Machine-learning estimates, not calculations

ML-predicted r2SCAN+rVV10 predicts that I4/mmm TaNi2(110) on Pm-3m NbIr3(100) has a work of separation of 5.48 J/m^2.
ML-predicted r2SCAN+rVV10 gives Ti$_{2}$GaN (0001) on top of Na (110) a work of separation of 1.65 J/m^2.
ML-predicted r2SCAN+rVV10 gives Pnnm CuSe2(101) on Fm-3m HoTe(100) a work of separation of 1.39 J/m^2.
ML-predicted r2SCAN+rVV10 predicts that C2/m NbAs2(001) on Fm-3m Co2FeAl(110) has a work of separation of 3.45 J/m^2.
ML-predicted r2SCAN+rVV10 predicts that Zr$_{5}$Si$_{3}$ (0001) on top of MgAg (111) has a work of separation of 3.01 J/m^2.
ML-predicted r2SCAN+rVV10 gives Nb$_{3}$Au (110) on top of HfPdSn (110) (remark: this method failed a lab check: work of separation) a work of separation of 3.59 J/m^2.
ML-predicted r2SCAN+rVV10 gives V$_{3}$S (110) on top of ZnSe (110) (remark: this method failed a lab check: work of separation) a work of separation of 1.25 J/m^2.
ML-predicted r2SCAN+rVV10 gives Zr$_{3}$Te (110) on top of Pd$_{2}$B (101) a work of separation of 4.28 J/m^2.